- Ba4Ge6WSe8N4 (P-4), at 300 K: ML-r2SCAN meta-GGA frequency below which heat is carried (90%) 83 cm-1
- Li2B2Se5 (Cmcm), at 300 K: ML-r2SCAN meta-GGA frequency below which heat is carried (90%) 80 cm-1